Estimates for ideal, clean interfaces

1. SrO(100) covered by SiO2(101) (I-42d): estimated r2SCAN+rVV10 work of separation per unit area 0.9 J/m²
2. Pm-3m BaMoO3(110) on I4/m Ba2CaWO6(110): estimated r2SCAN+rVV10 (remark: this method failed a lab check: work of separation) work of separation per unit area 1 J/m²
3. Cu(100) covered by hexagonal Co(10-10): estimated r2SCAN+rVV10 work of separation per unit area 3.6 J/m²
4. NbSe2(0001) covered by cubic TaN(100): estimated r2SCAN+rVV10 work of separation per unit area 1.9 J/m²